Machine-learning estimates, not calculations

compound; theory; remark; ideal work of separation [J m-2]
Ba3SiO5(001) covered by ferroelectric orthorhombic HfO2(100); surrogate r2SCAN+rVV10; -; 1.41
Cr3Si(110) covered by BaAg2(011); surrogate r2SCAN+rVV10; -; 2.24
Zn(10-10) covered by NbSi2(10-10); surrogate r2SCAN+rVV10; -; 2.52
Ba(110)/ReB2(10−10) stack; surrogate r2SCAN+rVV10; this method has passed no lab check, and failed one on pairs that react; 2.5
P4/nmm ZrSiSe(001) on Pmmn Ag3Sn(100); surrogate r2SCAN+rVV10; -; 0.62
RuAs2(010) covered by CoSi2(110); surrogate r2SCAN+rVV10; this method failed a lab check: work of separation; 2.6
P-1 HfZrO4(001) [baddeleyite (001)] on R-3 MgTiO3(01-12); surrogate r2SCAN+rVV10; -; 2.75
Bi2GeO5(100) covered by cubic LaAlO3(110); surrogate r2SCAN+rVV10; -; 1.25
Ta3Al2C(110) covered by CoAl(100); surrogate r2SCAN+rVV10; -; 5.44
Re(10-10) covered by TiAl3(001); surrogate r2SCAN+rVV10; -; 4.78
MnAl(001) covered by HfTe2(0001); surrogate r2SCAN+rVV10; -; 1.17
BiO2(100) covered by Pt2Si(112); surrogate r2SCAN+rVV10; this method failed a lab check: work of separation; 1.54